film of Ca on GaP(001) / ML-DFT (r2SCAN) / interface energy: -2.73 J/m²